Surrogate-model predictions

{"compound": "diiron boride (101) grown on tantalum diboride (0001)", "method": "ML-r2SCAN+rVV10", "work of separation [J/m^2]": 4.91}